Machine-learning estimates for real and hypothetical materials (not simulated directly)

When SnO(OH) in P21/c (at 300 K) is calculated with ML-r²SCAN+U, the lattice thermal conductivity κl in the absence of isotopic disorder is 3.17 W/mK.

When Co4Ni7PtRh2 intermetallic in P-62m is calculated with ML-r2SCAN, the plasma frequency ωp is 5.06 eV.

When the (100) surface of C8H14CaCl2N6O4 in P-1 is calculated with ML-r²SCAN+rVV10, the IP is 6.43 eV.

When Cs4CaZn3F12 in P2/c is calculated with ML-r2SCAN, the mh* is 6.1 m_e.

When P4/nmm ZrSiS(001) on P-31m InSiTe3(0001) is calculated with ML-r²SCAN+rVV10 (remark: this method failed a lab check), the work of separation is 0.28 J m-2.

We ran ML-r2SCAN on Mo in the Ru matrix (T = 700 K) and found that its ΔG_seg at grain boundaries is -0.15 eV.

When In(101) on top of LaScO3(100) is calculated with ML-r²SCAN+rVV10 (remark: this method failed a lab check), the work of separation is 0.78 J m-2.

We ran an ML model of the study of adsorption in HSE06+D4 (starting from r²SCAN+rVV10's structures) on the (112) surface of RuRh intermetallic in Cmcm and found that its ΔE_ads(CO) at the HSE06-D4 level is -2.40 eV.

When the 1L MoTe2/graphite interface is calculated with ML-r²SCAN+rVV10, the work per unit area to rigidly separate the interface is 0.33 J m-2.

When F at an interstitial site (F(i)) in beta-triboron silicide is calculated with an ML model of the study of a defect (r²SCAN, against HSE06's band edges) (remark: further charges may be stable), the ΔEf of the defect at midgap under optimal growth conditions for its formation is 2.01 eV.

We ran ML-r2SCAN on SrBeI4 (strontium beryllium iodide) in I41/a and found that its modulus of rigidity is 9.9 GPa.

When HfNi2Si2 on diamond(100) is calculated with ML-r²SCAN with HSE06 band edges (remark: this method failed a lab check), the φBn is 4.32 eV.

We ran ML-HSE06 on Bi3ScO6 in Ia-3 and found that its ε(0) is 34.7.

We ran ML-r2SCAN on Ca2IrSi3 in Fddd and found that its enthalpy of formation is -0.74 eV per atom.

When the junction between Si1−xGex (x = 0.96875) and Ge, pseudomorphic on Si(001) is calculated with ML-HSE06 + SOC (remark: this method failed a lab check), the conduction-band offset (Ge minus Si0.03125Ge0.96875) is 0.01 eV.

We ran ML-r²SCAN+rVV10 with HSE06 band edges on monolayer HfS2 on Fe(100) (remark: this method failed a lab check) and found that its φBn is 0.37 eV.

When a Cmc21 Gd3GaO6(110)/P63/mmc MoSe2(0001) junction is calculated with ML-r²SCAN+rVV10 with HSE06 band edges (remark: 4f levels left out), the valence-band offset (Gd3GaO6 minus MoSe2) is -0.90 eV.

When PtGe2 on BAs(001) is calculated with ML-r2SCAN, the γ_int is 0.69 J m-2.

When ErGa2 on GaN(000-1) is calculated with ML-r²SCAN with HSE06 band edges (remark: this method failed a lab check; 4f levels left out), the φBn is 0.69 eV.

We ran ML-HSE06 + SOC on the junction between Al0.4375Ga0.5625As0.9375Sb0.0625 and AlAs1−xSbx (x = 0.25), pseudomorphic on In0.125Ga0.875As(001) (remark: this method failed a lab check) and found that its conduction-band offset (AlAs0.75Sb0.25 minus Al0.4375Ga0.5625As0.9375Sb0.0625) is -0.18 eV.

We ran ML-r²SCAN+U on Ca7Ni12ReO32 (calcium nickel rhenium oxide) in Cm and found that its electron effective mass is 4.7 m_e.

We ran ML-r²SCAN+rVV10 on the (010) surface of ordered LiSbSe0.5Te1.5 in P-1 and found that its IP is 5.03 eV.

We ran ML-r²SCAN+rVV10 with HSE06 band edges on a P42/nmc ZrO2(001)/P63/mmc WSe2(0001) junction and found that its valence-band offset (ZrO2 minus WSe2) is -3.68 eV.

When ZrAs on α-Ga2O3(0001) is calculated with ML-r2SCAN, the γ_int is -2.34 J m-2.

We ran ML-PBEsol on Nd3MgIn2 intermetallic in Pmma (remark: 4f levels left out) and found that its predicted energy gap is 0.00 eV.

When a Fm-3m LiF(100)/Fm-3m SrF2(111) junction is calculated with ML-r²SCAN+rVV10 with HSE06 band edges, the valence-band offset (LiF minus SrF2) is -0.04 eV.

We ran an ML model of a dielectric-dependent hybrid + SOC on the junction between β-Al1.25In0.25Ga0.5O3 and β-AlInxGa1−xO3 (x = 0.5), pseudomorphic on β-Al0.75In0.25GaO3(010) (remark: this method failed a lab check) and found that its valence-band offset (β-Al1.25In0.25Ga0.5O3 minus β-AlIn0.5Ga0.5O3) is -0.10 eV.

We ran ML-r²SCAN+rVV10 on the (110) surface of TiMoTc2 intermetallic in Fm-3m and found that its WF is 4.69 eV.

When the junction between AlAs1−xPx (x = 0.875) and GaAs1−xPx (x = 0.5), pseudomorphic on GaAs(001) is calculated with ML-HSE06 + SOC (remark: this method failed a lab check), the valence-band offset (AlAs0.125P0.875 minus GaAs0.5P0.5) is -0.71 eV.

We ran ML-HSE06 on GeCAsN4 in P212121 and found that its predicted energy gap is 4.11 eV.

When the (10-10) surface of TlInCl6 (thallium indium chloride) in P-3c1 (from the bulk band edges) is calculated with ML-HSE06, the IP is 9.30 eV.

We ran an ML model of a dielectric-dependent hybrid + SOC on the junction between β-Ga2O3 and β-AlInxGa1−xO3 (x = 0.25), pseudomorphic on β-In0.25Ga1.75O3(010) (remark: this method failed a lab check) and found that its valence-band offset (β-Ga2O3 minus β-AlIn0.25Ga0.75O3) is 0.10 eV.